Machine-learning estimates, not calculations

At the ML-r2SCAN+rVV10 level, an anti-ThCr2Si2-type Gd$_2$BiO$_2$(001)/trigonal PtSe$_2$(0001) junction shows a separation work of 2.22 J/m2.
According to ML-r2SCAN+rVV10, a CsCl-type HoHg(111)/orthorhombic PtGeSe(010) junction (remark: this method failed a lab check: work of separation) has a separation work of 2.48 J/m2.
At the ML-r2SCAN+rVV10 level, a Td-WTe$_2$(001)/tetragonal Ba$_2$SnO$_4$(001) junction (remark: this method failed a lab check: work of separation) shows a separation work of 0.37 J/m2.
According to ML-r2SCAN+rVV10, an orthorhombic FeAl$_6$(111)/CsCl-type YbPd(110) junction has a separation work of 2.52 J/m2.
According to ML-r2SCAN+rVV10, P4/mbm Nb3B2(100) on P-3m1 CaMg2Bi2(10-11) (remark: this method failed a lab check: work of separation) has a separation work of 1.71 J/m2.
At the ML-r2SCAN+rVV10 level, P4/mmm NbRu(101) on I4/m Nb5Te4(100) shows a separation work of 1.47 J/m2.
At the ML-r2SCAN+rVV10 level, a tetragonal SrO$_2$(001)/tetragonal RuIn$_3$(101) junction shows a separation work of 1.15 J/m2.
According to ML-r2SCAN+rVV10, a tetragonal CoGa$_3$(001)/orthorhombic InBr(010) junction (remark: this method failed a lab check: work of separation) has a separation work of 1.2 J/m2.
At the ML-r2SCAN+rVV10 level, a cubic PdCu$_3$(110)/tetragonal CuGaS$_2$(110) junction (remark: this method failed a lab check: work of separation) shows a separation work of 1.8 J/m2.
At the ML-r2SCAN+rVV10 level, a CsCl-type LiTl(100)/cubic V$_3$Ge(111) junction shows a separation work of 2.3 J/m2.
According to ML-r2SCAN+rVV10, I4/mcm Mo5Si3(110) on P42/mnm ZnSb2O6(100) (remark: this method failed a lab check: work of separation) has a separation work of 3.36 J/m2.
At the ML-r2SCAN+rVV10 level, a cubic ZrB$_{12}$(100)/WC-type ZrTe(10$\bar{1}$0) junction shows a separation work of 0.85 J/m2.
According to ML-r2SCAN+rVV10, a hexagonal NbAu$_2$(10$\bar{1}$0)/hexagonal ScB$_2$(11$\bar{2}$0) junction has a separation work of 3.99 J/m2.
According to ML-r2SCAN+rVV10, a tetragonal BaTiO$_3$(110)/tetragonal AlInP$_2$(112) [zincblende (110)] junction has a separation work of 1.51 J/m2.
According to ML-r2SCAN+rVV10, C2/m NbAs2(001) on P63/mmc Lu(0001) has a separation work of 4.29 J/m2.
According to ML-r2SCAN+rVV10, the Rh(001)–cubic perovskite-type KTaO$_3$(110) interface (remark: this method failed a lab check: a work of adhesion's change between two substrates) has an ideal work of separation (W$_{sep}$) of 1.32 J/m2.
According to ML-r2SCAN+rVV10, a trigonal CaCd$_2$Sb$_2$(0001)/β-PbF$_2$(111) junction has a separation work of 0.42 J/m2.
According to ML-r2SCAN+rVV10, a tetragonal Hf$_5$Te$_4$(110)/cubic Si(100) junction (remark: this method failed a lab check: work of separation) has a separation work of 1.48 J/m2.
According to ML-r2SCAN+rVV10, the Al(111)–molybdenum disilicide-type WSi$_2$(101) interface (remark: this method has passed no lab check, and failed one on pairs that react) has an ideal work of separation (W$_{sep}$) of 2.45 J/m2.
At the ML-r2SCAN+rVV10 level, Pm-3m VTc(100) on C2/m TaAs2(20-1) shows a separation work of 3.61 J/m2.
According to ML-r2SCAN+rVV10, a fcc Cu(110)/orthorhombic YF$_3$(101) junction (remark: this method failed a lab check: work of separation) has a separation work of 0.54 J/m2.
According to ML-r2SCAN+rVV10, a hexagonal NbB$_2$(0001)/C49 ZrSi$_2$(010) junction has a separation work of 5.45 J/m2.
According to ML-r2SCAN+rVV10, Fm-3m NiSi2(111) on P63/mcm Zr5Al3C(10-10) has a separation work of 2.9 J/m2.
At the ML-r2SCAN+rVV10 level, an orthorhombic CaZrO$_3$(100)/cubic Si(110) junction shows a separation work of 1.93 J/m2.